Learned estimates of DFT results for real and hypothetical materials (not calculations)

Al2WO6 (space group #60) was studied in ML-r²SCAN+U and HSE06, where its strongest infrared line's intensity equals 1381 km/mol.

Within ML-r²SCAN+rVV10 and r²SCAN, zinc iodide (space group #137) is found to have a strongest infrared line's intensity of 169 km/mol.